olivine-type Mg2SnS4, at T = 300 K
functional: ML-r2SCAN+rVV10
lattice heat diffusivity: 1.76 mm²/s

CeO(IO3)2 (space group Cmc2_1, No. 36)
functional: ML-r2SCAN+rVV10
T_D derived from the average phonon frequency: 633 K